Estimates, from a fitted model

Each compound, then its ML-estimated band gap energy [electron volts]
Ru0.95Sb0.05AsS: 1.1
NdFe0.99Al0.01O3: 2.1
PS3: 2.9
Eu0.2Ca0.8O (europium calcium oxide): 3.0
Lu4SiO4: 1.0
Y0.53Tm0.47VO4 (yttrium thulium vanadium oxide): 3.6
RbGeBr0.15Cl2.85: 3.6
As0.06P0.94: 0.47
In0.03Ga0.97As: 1.4
LiHf2N3 (lithium hafnium nitride): 2.2
RbGaTe2 (rubidium gallium telluride) (space group #166): 1.6
SrHf0.31Si0.69O3: 6.4
Li3Sn3Te6As7: 0.58
CsIn5PbO9 (cesium indium lead oxide): 3.0
Cd4Ge0.9Sn0.1S6Co0.005: 2.5
In0.53Ni0.0037Ga0.3663Al0.1As: 0.9
Ba2AsSb0.85Ga0.15Se5: 1.4
potassium plumbite: 2.5
C0.96Si0.04I4: 2.2
Zn9I3N5: 2.6
BaLi2Ti6O14 (barium lithium titanium oxide): 3.3
Bi1.2Sb0.8Te2S: 0.30
CdAs0.6Bi0.4BrO2: 3.0
Mn2CrSeO7: 2.3